- zirconia with a crystalline TiVC₂ metal gate: ML-r²SCAN (remark: a learned potential made the glass; this method failed a lab check) EWF 4.2 eV
- C17H13CuN3O6 (C2/c): ML-r2SCAN and r2SCAN+rVV10 high-frequency dielectric constant 3.1